compound	functional	remark	density [g/cm³]
a-Nb25.8Al3.9O70.3	ML-r2SCAN+rVV10	a learned potential made the glass	4.1
amorphous Zr47N33Si20 oxide	ML-r2SCAN+rVV10	a learned potential made the glass	4.2
amorphous Bi63Mg26Hf11 oxide	ML-r2SCAN+rVV10	a learned potential made the glass	7.7
a-Al12.6P9.8Zr8.8Sr3.9O64.9	ML-r2SCAN+rVV10	a learned potential made the glass	3.6
a-Si27.7Mg5.3B2.5O64.5	ML-r2SCAN+rVV10	a learned potential made the glass	2.3
a-Zr28.8Sr6.8O64.4	ML-r2SCAN+rVV10	a learned potential made the glass	5.2
amorphous Al42As42S16	ML-r2SCAN+rVV10	a learned potential made the glass	3.8
amorphous La58Ta37Hf5 oxide	ML-r2SCAN+rVV10	a learned potential made the glass	7.2